Estimates, from a fitted model

# ML-estimated electron effective mass [m_e]; ML-estimated thermal conductivity [W m⁻¹ K⁻¹]; ML-estimated formation energy [eV/atom]; ML-estimated low-frequency dielectric constant
Al2Fe2.75Co0.25Si3: 1.87 6.9 -0.39 41.7
Cd1.15In1.7Pd0.15O3.92Se0.08: 0.253 5.0 -1.65 12.9
Rb2W2S5: 2.24 2.1 -1.00 9.5
Cs7Te3I19: 0.318 0.45 -0.92 8.3
gadolinium(II) chloride: 1.72 2.0 -2.37 8.6
SbCl: 0.378 1.2 -0.55 18.5
Sr2MnS4: 0.94 1.2 -1.68 13.2
Sc2HgSe4: 0.163 1.3 -1.41 19.5
Ca6Cd3Sn3P10: 0.329 1.7 -0.77 18.2
InLi3S3: 0.400 3.1 -1.27 8.5
Hg0.6Sn0.4Se: 0.267 0.58 -0.32 28.2
BeSnAs2: 0.283 11 -0.19 12.9
RbTa(SiO3)3: 2.54 2.4 -3.05 7.3
KZn4As3: 0.265 1.7 -0.37 17.7
cobalt tribromide: 6.1 1.3 -0.59 5.8
Zn0.91Cd0.09Se: 0.140 5.5 -0.85 9.0
In0.85Y0.15GaZn2O5: 0.257 11 -2.05 10.1
ClO3: 1.76 2.2 -0.12 5.2
Cd1.35Mg0.1Bi1.1Sn0.45O4 (Fd-3m): 0.57 1.3 -1.45 28.3
CaMgAs2O7: 0.481 3.4 -2.29 8.9
LiY0.9La0.1S2: 0.57 2.3 -2.11 15.6
Sr5Si2P6: 0.55 1.9 -1.08 14.4
AlGaZn3O6: 0.309 13 -2.31 8.9
KNb0.2Ta0.8O3: 0.70 5.9 -2.91 374